Rough figures, taken from calculations and perturbed at random

Within approximate HSE06, C on O's site next to Y on Hf's site in monoclinic HfO2 [P21/c] is found to have a (2−/0) transition level above the valence band of 3.64 eV.